HgCl2 (2L) / ML-r2SCAN+rVV10 (remark: this method failed a lab check) / separation work 0.27 J/m2
SiBi (2L) / ML-r2SCAN+rVV10 (remark: this method failed a lab check) / separation work 0.32 J/m2
CoI2 (2L) / ML-r2SCAN+rVV10 (remark: this method failed a lab check) / separation work 0.22 J/m2
bilayer LiAuI4 / ML-r2SCAN+rVV10 (remark: this method failed a lab check) / separation work 0.25 J/m2
Zr2PTe2 (2L) / ML-r2SCAN+rVV10 (remark: this method failed a lab check) / separation work 0.36 J/m2
bilayer MnCl2 / ML-r2SCAN+rVV10 (remark: this method failed a lab check) / separation work 0.19 J/m2
NiS2 (2L) / ML-r2SCAN+rVV10 (remark: this method failed a lab check) / separation work 0.45 J/m2
BiBr3 (2L) / ML-r2SCAN+rVV10 (remark: this method failed a lab check) / separation work 0.18 J/m2
VAgAs2Se6 (2L) / ML-r2SCAN+rVV10 (remark: this method failed a lab check) / separation work 0.31 J/m2
VCl3 (2L) / ML-r2SCAN+rVV10 (remark: this method failed a lab check) / separation work 0.20 J/m2
bilayer NbOsTe4 / ML-r2SCAN+rVV10 (remark: this method failed a lab check) / separation work 0.37 J/m2
bilayer VOBr2 / ML-r2SCAN+rVV10 (remark: this method failed a lab check) / separation work 0.24 J/m2